At the ML-HSE06 level, Ta on Sc's site in ScTaO4 in I41/a (remark: further charges may be stable) shows a charge-state transition level (0/-1) under the CBM of 0.52 eV. At the ML-r2SCAN level, monoclinic Be$_6$Zn$_2$CuRh$_3$ in P2/m shows a ħω_p (max) of 5.90 eV. According to ML-r2SCAN+rVV10, monoclinic C$_2$H$_4$CuN$_5$O$_5$ in Cc has an elastic constant C$_{33}$ of 45 GPa. According to ML-r2SCAN, the (110) cubic Rb$_3$AsSe$_4$ surface in I$\bar{4}$3m has a predicted band gap at the surface of 1.47 eV. According to ML-r2SCAN, orthorhombic C$_2$H$_6$N$_2$O in P2$_1$2$_1$2$_1$ (at a temperature of 300 K) has a lattice thermal diffusivity (D$_{lat}$) of 0.82 mm²/s. According to ML-r2SCAN+rVV10 shifted to the HSE06 gap, monoclinic lithium amide in P2$_1$/m has a refractive index n (λ = 589 nm) of 1.61. At the ML-r2SCAN+U level, Ga10CuRuO8 in R-3m shows a separation of the two highest valence bands in the VBM spin channel of 0.010 eV. According to ML-r2SCAN, AgZnAlS3 in Cm (at 300 K) has a median mean free path of heat carriers of 54 nm. At the ML-r2SCAN level, tetragonal Ti$_2$CrIr$_2$AuAl$_2$ in P$\bar{4}$m2 shows an absorptive part of the interband relative permittivity at 2 eV of 21.0. According to ML-r2SCAN+U, monoclinic Na$_2$Ni$_3$(AsO$_4$)$_2$(OAg)$_2$ in C2/m has a highest Γ-point LO phonon wavenumber of 882 cm⁻¹. At the ML-r2SCAN level, La6PtCu5 in Cmmm shows a lowest plasmon energy ħω_pl of 11.4 eV. At the ML-r2SCAN level, MgS2 in Pa-3 (at 300 K) shows a median phonon group velocity (heat-carrying modes) of 3.46 km s⁻¹.